According to ML-r²SCAN+U, triclinic PoZr2V2O8 in P1 (remark: without LO-TO splitting) has a highest zone-center phonon frequency of 709 cm-1.
At the ML-r²SCAN+rVV10 level, monoclinic In3ScY2Se6 in C2/m (remark: without LO-TO splitting) shows a highest zone-center phonon frequency of 235 cm-1.
At the ML-r²SCAN+U level, tetragonal MoInOF2 in P4/mmm (remark: without LO-TO splitting) shows a highest zone-center phonon frequency of 555 cm-1.
At the ML-r²SCAN+rVV10 level, orthorhombic BiAlLiSiN4 in Pca21 (remark: without LO-TO splitting) shows a highest zone-center phonon frequency of 928 cm-1.
At the ML-r²SCAN+U level, triclinic BaCrB2O6 in P-1 (remark: without LO-TO splitting) shows a highest zone-center phonon frequency of 1247 cm-1.
According to ML-r²SCAN, orthorhombic Sn2CaSrO6 in Pmc21 (remark: without LO-TO splitting) has a highest zone-center phonon frequency of 734 cm-1.
According to ML-HSE, Hf3Sn4C2O18 in Pa-3 (remark: without LO-TO splitting) has a highest zone-center phonon frequency of 1389 cm-1.
At the ML-r²SCAN level, cubic Ni3Ta in Pm-3m (remark: without LO-TO splitting) shows a highest zone-center phonon frequency of 237 cm-1.
According to ML-r²SCAN+U, orthorhombic VAlN4 in Cmmm (remark: without LO-TO splitting) has a highest zone-center phonon frequency of 1323 cm-1.
According to ML-r²SCAN, orthorhombic Mo2BiLiO8 in I222 (remark: without LO-TO splitting) has a highest zone-center phonon frequency of 907 cm-1.
According to ML-HSE, Rb2SbB3O8 in P21/c (remark: without LO-TO splitting) has a highest zone-center phonon frequency of 1446 cm-1.
According to ML-r²SCAN, tetragonal MgBiSiS4 in P4/nnc (remark: without LO-TO splitting) has a highest zone-center phonon frequency of 549 cm-1.
According to ML-r²SCAN+rVV10, C12H12CdO6 in P1 (remark: without LO-TO splitting) has a highest zone-center phonon frequency of 3421 cm-1.
According to ML-r²SCAN+U, triclinic V3BiCa4O12 in P-1 (remark: without LO-TO splitting) has a highest zone-center phonon frequency of 771 cm-1.
At the ML-r²SCAN level, tetragonal CdCa3S4 in I4/mmm (remark: without LO-TO splitting) shows a highest zone-center phonon frequency of 276 cm-1.
According to ML-HSE, monoclinic Hf4TeSeS2O4 in C2/m (remark: without LO-TO splitting) has a highest zone-center phonon frequency of 657 cm-1.
According to ML-r²SCAN, monoclinic Li4O3 in C2/m (remark: without LO-TO splitting) has a highest zone-center phonon frequency of 830 cm-1.
At the ML-r²SCAN level, tetragonal In3Si2SnMoO13 in P4bm (remark: without LO-TO splitting) shows a highest zone-center phonon frequency of 951 cm-1.
According to ML-r²SCAN+U, CeTiO4 in I41/amd (remark: without LO-TO splitting) has a highest zone-center phonon frequency of 804 cm-1.
According to ML-r²SCAN+U, TiZn2SiPO8 in P-1 (remark: without LO-TO splitting) has a highest zone-center phonon frequency of 1136 cm-1.
At the ML-r²SCANh level, trigonal Bi2Te2S in P-3m1 (remark: without LO-TO splitting) shows a highest zone-center phonon frequency of 204 cm-1.
At the ML-r²SCAN+rVV10 level, Ba3Ga3N5 in R-3c (remark: without LO-TO splitting) shows a highest zone-center phonon frequency of 695 cm-1.
According to ML-r²SCAN+U, CaAgFeH6 in Cm (remark: without LO-TO splitting) has a highest zone-center phonon frequency of 1865 cm-1.
According to ML-r²SCAN, monoclinic AlIrY2H12 in P21 (remark: without LO-TO splitting) has a highest zone-center phonon frequency of 2046 cm-1.